Estimates from a network trained on simulations (not simulated directly)

- Si4Pd8Pt7Rh in #139: ML-DFT-r2SCAN wavelength (dip in reflectance) 485 nm